Surrogate-model predictions

monoclinic LaNbO4(110) grown on α-BiNbO4(110) was studied in ML-r2SCAN+rVV10, where its ideal work of separation (W_sep) equals 1.22 J m⁻².
Pnma Ni3B(010) on Cmcm NbB(001) was studied in ML-r2SCAN+rVV10, where its ideal work of separation (W_sep) equals 5.64 J m⁻².
Fm-3m BaF2(111) on C2/c MgGeO3(110) was studied in ML-r2SCAN+rVV10, where its ideal work of separation (W_sep) equals 0.78 J m⁻².
fcc Ac(111) grown on cubic TbHg(100) was studied in ML-r2SCAN+rVV10, where its ideal work of separation (W_sep) equals 2.06 J m⁻².